| compound | symmetry | case | method | remark | result |
|---|---|---|---|---|---|
| trigonal La4Mg2Sn2Mo5N5 | P3m1 | - | ML-r2SCAN | - | estimated band gap 0.00 eV |
| orthorhombic GdFeSn | Pnma | - | ML-r2SCAN | - | unscreened plasma frequency 1.79 eV |
| monoclinic Na3GaCr2S6 | C2/m | - | ML-r2SCAN and r2SCAN+rVV10 | - | static dielectric constant 12.7 |
| CdS0.625Te0.375/GaSb on GaAs0.4375Sb0.5625(110) | - | - | ML-HSE06 + SOC | this method failed a lab check | valence band offset Ev(CdS0.625Te0.375) − Ev(GaSb) -1.26 eV |
| Li2Sr5In9 | P4/nmm | neutral Li vacancy, Li-rich | ML-r2SCAN | - | E_f 0.84 eV |
| CuScS2 | P3m1 | Mg on Sc's site | ML-HSE06 | further charges may be stable | ε(0/-1) − Ev 0.02 eV |
| Al | Fm-3m | dilute Y solute | ML-r2SCAN | - | solution energy relative to the elemental solute -0.67 eV |
| glassy Ag15Te85 | - | - | ML-r2SCAN+rVV10 | a learned potential made the glass | dens. 6.37 g/cm³ |
| glassy 65Nb2O5–35B2O3 (mol%) | - | - | ML-r2SCAN+rVV10 | a learned potential made the glass | E-modulus 58 GPa |
| amorphous Hf76Ba16Ge8 oxide | - | - | ML-r2SCAN | a learned potential made the glass | zero-frequency dielectric constant 16.4 |
| MgO | Fm-3m | Zr on Mg's site | ML-PBE0 | further charges may be stable | ε(+1/0) − Ev 6.39 eV |
| rhombohedral Al3Co4Ir2Pd26 | R-3m | neutral vacancy on the Pd sublattice, Pd-rich | ML-r2SCAN | - | E_f 1.03 eV |
| orthorhombic HfRu2B2 (110) | Fddd | - | ML-r2SCAN | - | workfunction 4.87 eV |
| In0.0625Al0.8125Ga0.125As0.3125Sb0.6875/Ga0.25Al0.75Sb heterostructure on a (001) InP substrate | - | - | ML-HSE06 + SOC | this method failed a lab check | valence band offset Ev(In0.0625Al0.8125Ga0.125As0.3125Sb0.6875) − Ev(Al0.75Ga0.25Sb) -0.28 eV |
| CuPH29C28O8 | Cmcm | - | ML-r2SCAN+rVV10 | - | estimated band gap 1.69 eV |
| CdCr2Se4 | C2/m | (10-1) surface | ML-r2SCAN+rVV10 | - | surface formation energy 0.59 J/m2 |
| ZnCdSe2 | R-3 | - | ML-r2SCAN | - | static dielectric constant 9.9 |
| BaSrSiO4 | P212121 | - | ML-r2SCAN | - | bulk modulus 90 GPa |
| cubic Cu4SnAs12 | Im-3 | - | ML-r2SCAN+rVV10 | - | formation enthalpy 0.03 eV atom⁻¹ |
| orthorhombic MnTiO4 | P2_12_12 | - | ML-r2SCAN+U | - | shear modulus G 116 GPa |
| Sr(001) on S-ended Ti2SC(0001) (211 MAX structure) | - | - | ML-r2SCAN+rVV10 | this method failed a lab check | work of interfacial separation per unit area 2.08 J/m2 |
| interface between Pd(001) and MgF2(100) | - | - | ML-r2SCAN+rVV10 with HSE06 band edges | - | n-type SBH 3.10 eV |
| interface between CuZn(110) and SrO-ended SrTiO3(001) | - | - | ML-r2SCAN+rVV10 with HSE06 band edges | - | n-type SBH 1.07 eV |
| Rb2BaMg2S4 | C2/m | - | ML-r2SCAN+rVV10 | - | formation enthalpy -1.75 eV atom⁻¹ |
| Zr12In3Ga | C2 | - | ML-r2SCAN | - | unscreened plasma frequency 2.64 eV |
| tetragonal InSiNbO6 | P4_2nm | - | ML-HSE06 | - | estimated band gap 3.62 eV |
| cubic manganese (Mn) | Pm-3n | isolated Cr solute atom | ML-r2SCAN | - | solution energy relative to the elemental solute 0.05 eV |
| GeNb2O6 | R3m | - | ML-r2SCAN | - | bulk modulus 68 GPa |
| cubic NaLi11P4 | Pm-3m | - | ML-r2SCAN+rVV10, quasi-harmonic to first order | - | r2SCAN-calculated average linear thermal expansivity at T = 300 K 32.0 ×10⁻⁶ K⁻¹ |
| Ga0.3125Al0.6875P/Ge heterostructure on a (001) GaAs substrate | - | - | ML-HSE06 + SOC | this method failed a lab check | valence band offset Ev(Al0.6875Ga0.3125P) − Ev(Ge) -1.33 eV |
| La0.5Y0.5Al0.5In0.5O3/KTaO3 on K0.5Na0.5NbO3(001) | - | - | an ML model of a dielectric-dependent hybrid + SOC | this method failed a lab check | conduction band offset Ec(KTaO3) − Ec(La0.5Y0.5Al0.5In0.5O3) -2.48 eV |
| monoclinic Zn16Hf7ZrO32 | C2/m | - | ML-r2SCAN | without LO-TO splitting | highest Γ-point phonon frequency 730 cm-1 |